Estimated by a model fitted to DFT

{"formula": "Zn(0001) on NaTaO3(010) (orthorhombic perovskite structure)", "xc": "ML-r2SCAN+rVV10", "remark": "this method failed a lab check: a work of adhesion's change between two substrates", "work of separation [J/m²]": 0.5}
{"formula": "Na (110) with a Ni₃S₂ (21-31) overlayer", "xc": "ML-r2SCAN+rVV10", "work of separation [J/m²]": 1.5}
{"formula": "Ta (111) with an Ac (111) overlayer", "xc": "ML-r2SCAN+rVV10", "work of separation [J/m²]": 2.8}
{"formula": "Fm-3m GeTe(100) on Fm-3m CaO(100)", "xc": "ML-r2SCAN+rVV10", "work of separation [J/m²]": 0.5}
{"formula": "GaSb (100) with an Au (111) overlayer", "xc": "ML-r2SCAN+rVV10", "remark": "this method failed a lab check: work of separation", "work of separation [J/m²]": 1.4}
{"formula": "TbAsO₄ (100) with a WTe₂ (001) overlayer", "xc": "ML-r2SCAN+rVV10", "remark": "this method failed a lab check: work of separation", "work of separation [J/m²]": 0.3}
{"formula": "PtSi (101) with an YPt₃ (110) overlayer", "xc": "ML-r2SCAN+rVV10", "work of separation [J/m²]": 3.6}
{"formula": "NaTlO₂ (10-14) with a Ca₃BiN (110) overlayer", "xc": "ML-r2SCAN+rVV10", "work of separation [J/m²]": 1.1}
{"formula": "trigonal La₂O₃ (0001) with a Zr₃Al₃C₅ (0001) overlayer", "xc": "ML-r2SCAN+rVV10", "remark": "this method failed a lab check: work of separation", "work of separation [J/m²]": 1.6}
{"formula": "I4/mmm Ba4Sb2O(001) on P63mc GaN(10-10)", "xc": "ML-r2SCAN+rVV10", "work of separation [J/m²]": 1.5}
{"formula": "Ta₂Si (211) with a bcc W (110) overlayer", "xc": "ML-r2SCAN+rVV10", "work of separation [J/m²]": 5.6}
{"formula": "BaNb₄O₆ (001) with an YGa₂ (0001) overlayer", "xc": "ML-r2SCAN+rVV10", "work of separation [J/m²]": 2.1}
{"formula": "monoclinic HfO₂ (10-1) with a BaNiF₆ (10-10) overlayer", "xc": "ML-r2SCAN+rVV10", "work of separation [J/m²]": 1}
{"formula": "VNi₃ (101) with a LaRh (010) overlayer", "xc": "ML-r2SCAN+rVV10", "work of separation [J/m²]": 3.1}
{"formula": "Ru₇B₃ (0001) with a Bi₂Ir₂O₇ (111) overlayer", "xc": "ML-r2SCAN+rVV10", "work of separation [J/m²]": 3.5}
{"formula": "InAs (110) with a Ca₃PN (100) overlayer", "xc": "ML-r2SCAN+rVV10", "work of separation [J/m²]": 1.1}